Crystal & Symmetry & Functional & Strongest infrared line [cm-1] \\
\hline
SrYAgSeS2 & Cmcm & ML-DFT-r2SCAN & 160 \\
triclinic Mn2Sc2O7 (manganese scandium oxide) & P-1 & ML-r²SCAN+U and HSE06 & 483 \\
tetragonal Co2Sc2O7 (cobalt scandium oxide) & I41/a & ML-PBEsol+U & 587 \\
monoclinic Zn2Ba3Si2N6 & C2/c & ML-DFT-r2SCAN & 732 \\
triclinic GaS2 (gallium sulfide) & P-1 & ML-r²SCAN+rVV10 and r²SCAN & 263 \\
monoclinic TeF5 & C2/c & ML-r²SCAN+U+rVV10 and HSE06 & 521 \\
monoclinic ZrGePbO6 & C2/c & ML-DFT-r2SCAN & 424 \\
tetragonal NiTiTaO6 (nickel titanium tantalum oxide) & P42nm & ML-r²SCAN+U and HSE06 & 381 \\
trigonal PrLi2Ge2IO6 & P3 & ML-DFT-r2SCAN & 658 \\
RbHoSe2 & R-3m & ML-r²SCAN+rVV10 and r²SCAN & 131 \\
orthorhombic Rb2V2Hg3Se7 (rubidium vanadium mercury selenide) & Ibam & ML-r²SCAN+rVV10 and r²SCAN & 332 \\
Bi2SeS3 & Cmc21 & ML-r²SCAN+rVV10 and r²SCAN & 104 \\
tetragonal GaAuGeO4 & I-4 & ML-DFT-r2SCAN & 757 \\
trigonal Ba2CaSe3 (barium calcium selenide) & P-3m1 & ML-r²SCAN+rVV10 and r²SCAN & 148 \\
monoclinic Tb4Fe2O9 (terbium iron oxide) & P21/c & ML-DFT-r2SCAN & 383 \\
triclinic NpH3CAsO5 & P-1 & ML-r²SCAN+rVV10 and HSE06 & 1137 \\
monoclinic TiSnS4 (titanium tin sulfide) & C2 & ML-r²SCAN+rVV10 and r²SCAN & 168 \\
monoclinic NbK3Te2S2 & C2/c & ML-r²SCAN+rVV10 and r²SCAN & 437 \\
orthorhombic ordered Ba0.875Sr0.125TiF6 & Cmme & ML-DFT-r2SCAN & 544 \\
orthorhombic CaAgHgCl5 (calcium silver mercury chloride) & Pnma & ML-r²SCAN+rVV10 and r²SCAN & 232 \\
EuBi2O4Cl & P4/mmm & ML-r²SCAN+U and HSE06 & 273 \\
orthorhombic Ga5N3S3 & Pmm2 & ML-DFT-r2SCAN & 532 \\
monoclinic GePo2O6 & P21/c & ML-DFT-r2SCAN & 481 \\
monoclinic zinc metaphosphate & P21/c & ML-DFT-r2SCAN & 1024 \\